Within ML-r2SCAN+rVV10 with HSE06 band edges, monolayer Sb2Te3 on Cd(0001) (remark: this method failed a lab check) is found to have a barrier height ΦBn of -0.3 eV. Cu3 O16 P4 Sb1 in Pm was studied in ML-DFT-HSE06, where its clamped-ion dielectric permittivity ε(∞) equals 4.2. Within ML-r2SCAN and HSE06, Sr6ZnRu2O12 in C2/m is found to have an ε(0) of 21. Fe1 Sb3 Ti1 Y3(001) in P21/c was studied in ML-r2SCAN+rVV10, where its specific surface energy equals 1.1 J/m2. Within ML-DFT-r2SCAN, the (101) surface of Ba2CaWN4 in Fddd is found to have an ionisation energy of 2.2 eV. amorphous Ir61Sc34Ti5 was studied in ML-DFT-r2SCAN (remark: a learned potential made the glass), where its per-atom formation energy equals -0.7 eV atom⁻¹. CaZnSiO4 in Pnma (at 300 K) was studied in ML-DFT-r2SCAN, where its kL (no isotope scattering) equals 4 W/m·K. Within ML-r2SCAN+U, B2 Ni1 O6 Zr1 in P21/c (at 300 K) is found to have a kL (no isotope scattering) of 8 W/m·K. ML InSe on a Re(10-10) electrode was studied in ML-r2SCAN+rVV10, where its ideal work of separation (unrelaxed) equals 4.0 J/m2. Within ML-DFT-r2SCAN, the (001) surface of Sr3UH4N5 in Pmna is found to have an ionisation energy of 2.8 eV. LiMgVO4 in I-4 was studied in ML-GW (G₀W₀@r2SCAN), where its estimated band-gap energy equals 6.8 eV. Within ML-DFT-r2SCAN, an isolated Zr solute atom in Mn in I-43m is found to have a solution enthalpy referenced to the pure solute element of -0.2 eV. amorphous Lu48Sr39Al13 oxide was studied in ML-DFT-r2SCAN (remark: a learned potential made the glass), where its εs equals 14. Within ML-r2SCAN with hybrid band edges, amorphous Si0.6Tb0.4O1.8 deposited on 4H-SiC (remark: a learned potential made the glass; this method failed a lab check; 4f levels left out) is found to have an electron injection barrier of 1.9 eV. Na2Pa2Ta2O11 in P63/mmc was studied in ML-DFT-r2SCAN, where its isotopically pure average lattice thermal conductivity at 300 K (r2SCAN, BTE) equals 2.4 W/m·K. Within ML-DFT-HSE06, Ba2Ti6VTe4Se10 in P21/c is found to have an estimated band-gap energy of 0.6 eV.